Within ML-HSE06 hybrid DFT, (C$_{4}$H$_{8}$O$_{2}$S$_{2}$)(C$_{4}$H$_{6}$O$_{4}$) in P-1, #2 is found to have a predicted bandgap of 5.81 eV.

Within ML-HSE06 hybrid DFT, Ba$_{3}$La$_{2}$MoO$_{9}$ in P-3m1, #164 is found to have a predicted bandgap of 3.24 eV.